Estimates, from a fitted model

At 300 K, LuMnO2.8N0.2 has an ML-estimated E_g of 1.19 electron volts.

At 300 K, Sb$_{2.1}$Cr$_{0.9}$Te$_4$ has an ML-estimated E_g of 0.09 electron volts.

At 300 K, HoNi2B2Os has an ML-estimated elastic stiffness constant C11 of 360 GPa.

At 300 K, Ba0.97Sn0.03GdCuSe3 has an ML-estimated E_g of 1.87 electron volts.

At 300 K, Cs$_2$Hg$_3$S$_{3.9}$Se$_{0.1}$ has an ML-estimated E_g of 2.66 electron volts.

At 300 K, La$_{0.94}$Al$_{0.06}$I$_3$B$_{0.35}$ has an ML-estimated bulk modulus of 18.5 GPa.

At 300 K, Tl2GeSe3 has an ML-estimated thermal conductivity of 0.0167 W/(m K).

At 300 K, Li$_2$Cr$_3$H$_{27}$N$_8$ has an ML-estimated volume per atom of 8.19 Å³.

At 300 K, Ir0.71Cr0.29O2 has an ML-estimated bulk modulus of 295 GPa.

At 300 K, Ba$_3$SrSn$_2$O$_6$ (P$\bar{3}$m1) has an ML-estimated zero-frequency dielectric constant of 23.

At 300 K, Gd2MgRuO6 [P21/c] has an ML-estimated volume per atom of 11.66 Å³.

At 300 K, MnBi3 (space group I4/mmm) has an ML-estimated hardness H of 0.360 GPa.

At 300 K, YbH$_2$NO$_5$ has an ML-estimated E_g of 3.65 electron volts.

At 300 K, SnV$_{0.1}$P$_{1.9}$O$_7$ has an ML-estimated E_g of 3.47 electron volts.

At 300 K, TlGe2 has an ML-estimated thermal conductivity of 7.9 W/(m K).

At 300 K, Ni0.3Rh0.7 has an ML-estimated Young's modulus of 310 GPa.